Estimates, from a fitted model

For each compound: ML-estimated forbidden gap [electronvolts]; ML-estimated indentation hardness [GPa]
Fm-3m Cs2SnBr0.37Cl5.63 is 4.3, 0.72
Ag2CaGeS4 is 1.9, 1.9
Co0.8Ga0.2PS is 0.32, 10
RbInHgSe3 is 2.1, 0.9
Sn0.86Ge0.14S is 1.3, 0.9
NaInSeTe is 2.0, 1.0
Mg4GaSbS8 is 2.6, 3.0
Dy2S5Ag2Sn is 1.8, 1.8
Bi4CdS7 is 1.1, 1.3
Na0.4YAg2.6P2Se8 is 1.9, 1.8
spinel cobalt manganite is 1.8, 7.6
P-1 MnVBiN5 is 1.2, 4.6
K3Ba2NaS5 is 2.7, 1.4
Sb0.98P0.02TeRu is 0.50, 6.3
Nd2Lu6H6O15 is 5.2, 6.7
Cd0.13Zn0.87Te is 2.2, 1.2
HgIPdS is 1.8, 1.0
Cs0.9Rb0.1NbSe2O7 is 4.0, 3.0
I4/m Sr1.96Cu0.04BaWO6 is 3.2, 6.3
Lu0.21Tb0.79VO4 is 3.6, 6.8
Pmmn Y0.99Sm0.01OI is 4.6, 3.1
Sr2BeAsP is 1.5, 4.7
Mn0.03Ni2.97V2O8 is 2.2, 8
CdZrO3 is 4.3, 6.3